<!-- YSbO4 ML-estimated bulk modulus B: 161 GPa -->

Properties of Pd2Cu
ML-estimated bulk modulus B: 170 gigapascals